A fitted model's guesses for known or invented materials (not first-principles results)

Calculations on a SrPd2InSn(100) slab [P4/nmm, No. 129] with ML-r2SCAN yield a WF of 3.8 eV.